The N_O defect in Pb5Si5O14 (P1, No. 1) (at the chemical potential limit most favorable to the defect) was studied in ML-r2SCAN with HSE06 band edges (remark: further charges may be stable), where its formation energy for EF in the middle of the band gap equals 2.1 eV.
the cubic KZnF3(110)/hexagonal InN(10-10) heterojunction was studied in ML-r2SCAN+rVV10 with HSE06 band edges, where its valence band discontinuity ΔEv (positive if higher in KZnF3) equals -2.8 eV.
Within ML-r2SCAN+rVV10, a cubic TiRu(100)/trigonal IrGe4(10-11) stack (remark: this method failed a lab check) is found to have a separation work of 4.0 J m-2.
the rhombohedral GaF3(01-12)/γ-AgI(100) heterojunction was studied in ML-r2SCAN+rVV10 with HSE06 band edges, where its valence band discontinuity ΔEv (positive if higher in GaF3) equals -6.2 eV.